# Output of a DFT surrogate for real and hypothetical materials (not first-principles results)

- F-43m YPtSb(110) on Cmcm Nb2B3(111), fit 2: ML-r2SCAN+rVV10 (remark: this method failed a lab check) work of separation W_sep 2.45 J/m²
- R-3m Sb2Te2Se(0001) on P42/mnm MgTa2O6(101): ML-r2SCAN+rVV10 (remark: this method failed a lab check) work of separation W_sep 0.29 J/m²